interface between crystalline Os3ScN4 and a-Al2O3; ML-DFT-r2SCAN (remark: a learned potential made the glass; this method failed a lab check); effective work function 4.51 eV
Mo in Ti at 450 K; ML-DFT-r2SCAN; Gibbs energy of GB segregation -0.40 eV
tetragonal ordered Si0.875Ge0.125O2 in I4/m, no. 87; ML-B3LYP; clamped-ion dielectric permittivity ε(∞) 2.55
hexagonal ordered Tb2Al0.5Ga0.5(10-10) surface in P6_3/mmc, no. 194; ML-RPBE; chlorine adsorption energy calculated with the RPBE functional -2.91 eV
Ca2ScF7 in Fmmm; ML-DFT-r2SCAN (remark: without LO-TO splitting); ω_max(Γ) 530 cm^-1
HgGeN2 in I-42d, (101) surface, from the bulk band edges; ML-DFT-HSE06; E_vac − E_VBM 6.01 eV
Zn3Mn in Pmma, (100) surface; an ML model of the study of adsorption in HSE06+D4 (starting from r2SCAN+rVV10's structures); H* adsorption energy ΔE_ads (hybrid DFT, HSE06+D4) -0.22 eV
amorphous Si37Sc27La20Al16 oxide; ML-DFT-r2SCAN (remark: a learned potential made the glass); formation energy -3.35 eV/atom